Machine-learning estimates, not calculations

According to surrogate HSE, Mg on Zr's site next to a vacancy of Zr in monoclinic ZrO2 (P21/c) (remark: shallow levels aren't counted) has a charge-state transition level (0/2−) referenced to the VBM of 1.63 eV.
According to ML-estimated HSE, the Mn_{i}-Hf_{La} associate in hexagonal La2O3 (P-3m1, no. 164) (remark: shallow levels aren't counted) has a charge-state transition level (4+/3+) referenced to the VBM of 2.1 eV.
At the ML-HSE level, Fe on Hf's site next to S on O's site in HfZrO4 (Pc) (an ordered alloy) (remark: shallow levels aren't counted) shows a charge-state transition level (1+/1−) referenced to the VBM of 2.39 eV.
According to surrogate HSE, the Mn_{i}-Mo_{Zn} associate in OZn (remark: shallow levels aren't counted) has a charge-state transition level (2+/1+) referenced to the VBM of 1.57 eV.